Approximate values: calculated results with some random noise added.

For a vacancy-containing (21-30) GB in Ru (tight site vacant), approximate r²SCAN gives the energy of segregation per defect as -2.5 eV.
Approximate r²SCAN energy of segregation per defect for the Σ11(113) copper grain boundary in a 2-fold cell with the atom at its largest-volume site removed and the atom at its smallest-volume site replaced by sulfur: about -0.5 eV.
System: a Σ11(113) grain boundary in Cu with its tight atom taken out, in a 2-fold cell; functional: approximate HSE06 (Ansatz, on a learned potential's structure, coarse mesh); energy of segregation per defect: -0.2 eV.
The approximate r²SCAN prediction for the energy of segregation per defect of a Σ3(112) grain boundary in Mo with O in hole 1 and S for its roomy atom, in a 3-fold cell is about -1.62 eV.
The approximate r2SCAN (Ansatz, relaxing) number for the energy of segregation per defect of a Σ3(112) grain boundary in Cu with its roomy atom taken out is -1.01 eV.
When a (31-40) grain boundary in Ru with O in hole 1 is treated with approximate r2SCAN (VASP, on a learned potential's structure, coarse mesh), the energy of segregation per defect is -1.9 eV.
The predicted energy of segregation per defect for a (10-13) grain boundary in ruthenium doped interstitially with carbon at position 1, using approximate r2SCAN (Ansatz, on a learned potential's structure, mesh ang: 32), is -1.22 eV.
